# Properties predicted by machine learning

With ML-r2SCANh, we obtain for AlSr$_{2}$SbO$_{5}$ (space group No. 129) an ε(0) of 15.9.
Calculations on Co$_{9}$WNb$_{2}$ (space group No. 123) with ML-r²SCAN yield an estimated electronic band gap of 0.00 eV.
Calculations on a Sc$_{2}$SrTe$_{4}$(100) slab (space group No. 62) with an ML model of the study of adsorption in HSE06+D4 (starting from r2SCAN's structures) yield a CO adsorption energy (HSE06+D4) of -0.66 eV.
With ML-HSE, we obtain for AlNpC$_{2}$N$_{9}$ (space group No. 4) a high-frequency dielectric constant of 3.75.